Estimates, from a fitted model

Columns: ML-estimated Debye temperature [K]; ML-estimated volume per atom [Å³ per atom]; ML-estimated melting point T_m [kelvins]
Ni3Tl2 (P63/mmc): 226, 15.69, 1100
Ba4Fe3NbO12 (R-3m): 411, 13.28, 1800
CaGe12Pt4: 192, 18.63, 1100
BOPb: 188, 17.36, 930
Ge6LuV6 (P6/mmm): 508, 15.05, 1800
SrFe2: 245, 20.0, 1200
HoSiY: 309, 25.0, 2100
CrNbO: 503, 12.28, 2100
La0.95Nd0.05CrSe3: 269, 22.3, 1700
Cu3Sb0.9Ga0.1Se4: 236, 22.5, 910
Nb1.85Pt2.15: 332, 16.08, 2200
Mn0.4Au0.6B2: 525, 9.26, 1600
LuTi2Si20: 575, 16.88, 1300
Si2Os: 492, 13.99, 1900
FeGaTb: 295, 18.91, 1400
MnOs2: 411, 13.66, 2500